Surrogate-model predictions

cubic Na(100)/cubic AlAs(100) was studied in surrogate r2SCAN+rVV10 (remark: this method failed a lab check: work of separation), where its work of separation per unit area equals 1.3 J/m². cubic Mo3Ge(100)/orthorhombic FeAl6(111) was studied in surrogate r2SCAN+rVV10, where its work of separation per unit area equals 4.1 J/m². Within surrogate r2SCAN+rVV10, cubic NdCd(110)/rhombohedral B6O(0001) (remark: this method failed a lab check: work of separation) is found to have a work of separation per unit area of 2.9 J/m². tetragonal TaNi2(001)/monoclinic As2Te3(001) was studied in surrogate r2SCAN+rVV10 (remark: this method failed a lab check: work of separation), where its work of separation per unit area equals 2.5 J/m². Within surrogate r2SCAN+rVV10, tetragonal Ni3P(100)/cubic LiI(110) (remark: this method failed a lab check: work of separation) is found to have a work of separation per unit area of 0.8 J/m². Within surrogate r2SCAN+rVV10, hexagonal WC(10-10)/tetragonal Mo5Ge3(110) is found to have a work of separation per unit area of 4.3 J/m². Within surrogate r2SCAN+rVV10, Ta2Si(112) covered by TiAl(101) (remark: this method has passed no lab check, and failed one on pairs that react) is found to have an interface separation energy of 3.7 J/m². trigonal Nd2O2Se(0001)/hexagonal ZnS(0001)A [4H polytype] was studied in surrogate r2SCAN+rVV10, where its work of separation per unit area equals 0.6 J/m². Within surrogate r2SCAN+rVV10, Pt(001) on TaN(10−11) (ε-TaN structure) (remark: this method has passed no lab check, and failed one on pairs that react) is found to have an interface separation energy of 4.1 J/m². Within surrogate r2SCAN+rVV10, orthorhombic TaB(001)/orthorhombic TaNi3(010) is found to have a work of separation per unit area of 5.4 J/m². cubic Mo3Ge(100)/tetragonal ZnP2(001) was studied in surrogate r2SCAN+rVV10 (remark: this method failed a lab check: work of separation), where its work of separation per unit area equals 2.7 J/m². Within surrogate r2SCAN+rVV10, orthorhombic V6Si5(010)/tetragonal RbAlF4(111) (remark: this method failed a lab check: work of separation) is found to have a work of separation per unit area of 0.8 J/m².